Values estimated by a neural network for known or invented materials (not first-principles results).

When Ba<sub>2</sub>P<sub>2</sub>Te<sub>5</sub> (Pna2<sub>1</sub>, orthorhombic) is calculated with ML-r2SCAN+rVV10, the effective mass of a hole (m*<sub>h</sub>) is 1.04 m_0.